Formula & Space group & Method & Effective mass (holes) [m_e] \\
\hline
CsPaBeGe3S16 & P-1 & ML-r2SCAN+rVV10 & 5.1 \\